Ag₈Ga₇O₁₆Pd (C2/m), (101) surface by ML-r2SCAN -> surface energy γ 0.89 J m⁻²
Fe₄NbPt₂Rh₁₂Ru (P1), (100) surface by ML-r2SCAN -> surface energy γ 2.45 J m⁻²
Zr2NiIr (P21/m), (013) surface by ML-r2SCAN -> surface energy γ 1.82 J m⁻²
Ir3MnBi4 (I4/mmm), (111) surface by ML-r2SCAN -> surface energy γ 0.59 J m⁻²